SbVF6 (R-3), at 300 K / ML-r2SCAN+U / lattice thermal conductivity (c): 2.08 W/(m K)
Ra₂Cu(VO₄)₂ (C2/m), for T = 300 K / ML-r2SCAN meta-GGA / lattice thermal conductivity (c): 1.60 W/(m K)